crystal & symmetry & theory & remark & predicted band gap [eV] \\
\hline
ScTiIrCu & F-43m & ML-HSE & - & 0.00 \\
HfZrSnO6 & P42nm & ML-HSE & - & 4.82 \\
BaNH & I4mm, No. 107 & ML-HSE & - & 2.16 \\
BeVO₄ & P2/m, No. 10 & ML-HSE & - & 2.27 \\
Na₆Cu₂Bi₂Pb₃S₂O₉ & C2, No. 5 & ML-G0W0 with spin-orbit coupling & - & 1.87 \\
Rb₇NbAs₂N₁₄ & P2₁/c, No. 14 & ML-HSE & - & 3.65 \\
ordered W₀.₅Mo₀.₅Re & Fm3̄m, No. 225 & ML-HSE & - & 0.00 \\
CuC₂H₆SeCl & P2₁/c, No. 14 & ML-HSE06+D3 & - & 4.13 \\
As2TeS2 & C2/c & ML-HSEsol & - & 1.49 \\
Al₆Ga₆Cl₇O₁₀F₇ & P1, No. 1 & ML-HSE & - & 4.43 \\
BiF₃ & P1̄, No. 2 & ML-HSE & - & 6.29 \\
TiV₂O₇ & Pbca, No. 61 & ML-HSE & - & 3.53 \\
ZrTi₇N₇ & P6₃/mmc, No. 194 & ML-HSE & - & 0.00 \\
La₈NTe₃S₃ & R3̄m, No. 166 & ML-HSE & - & 0.00 \\
NdBiOS₂ & P4/nmm, No. 129 & ML-HSE & 4f levels left out & 1.18 \\
P2O5 & C2/c & ML-GW (G0W0@r2SCAN) & - & 8.51 \\
Sc₂O(AsO₄) & C2/c, No. 15 & ML-HSE & - & 4.74 \\
Ni₃Sb₄Pd₃Pt₂ & P3, No. 143 & ML-HSE & - & 0.00 \\
Ti19Se12 & C2/m & ML-HSE & - & 0.00 \\
MnAl7Cu7Ge & C2/m & ML-HSE & - & 0.00 \\
CsKRuF₆ & P312, No. 149 & ML-HSE & - & 2.49 \\
Sc₁₇AlIr₆O₃₆ & P1, No. 1 & ML-HSE & - & 3.87 \\
Al3Ge2P4Se18 & C222 & ML-GW (G0W0@HSE06) & - & 2.06 \\
Ba₂ScGaS₅ & Cmc2₁, No. 36 & ML-HSE & - & 2.72 \\
LiCu₃Re₆Te₃Se₆S₂ & R3̄c, No. 167 & ML-HSE & - & 1.76 \\
cubic Ca₂Ge & - & ML-HSE & - & 1.00 \\
Na2Fe3F8 & C2/m & ML-HSE & - & 3.47 \\
Sc2MnZnC & P4/mmm & ML-HSE & - & 0.00 \\
TmInS₃ & Ama2, No. 40 & ML-HSE06+D3 & 4f levels left out & 2.93 \\
GdPtF7 & P21/c & ML-HSE & - & 4.76 \\
BaSc2Te4 & Pnma & ML-G0W0 with spin-orbit coupling & - & 1.24 \\
SrBiTiSbO₆ & Pc, No. 7 & ML-HSE & - & 3.19 \\